# Learned estimates of DFT results for materials that may not exist

Crystal	Space group	Case	Functional	Work function Φ [eV]
B2Be3CoV3 (11-21)	P-62m	-	ML-r2SCAN	4.62
AlCa2Sc2Sr (010)	Cmcm	-	ML-r2SCAN	2.59
Au2N2Ta3 (0001)	R-3m	-	ML-r2SCAN	4.47
P2Sb (001)	C2/m	-	ML-r²SCAN+rVV10	4.68
C5Ca4Ni2Ru (100)	C2/m	-	ML-r2SCAN	2.33
Co2Pt2Zr7 (121)	Imm2	-	ML-r2SCAN	3.79
Cu2Ag4Sn2SbO10	I4mm	(102) surface	ML-r2SCAN	5.18
Ca3Cu3Ga8	Immm	(010) surface	ML-r²SCAN+rVV10	3.95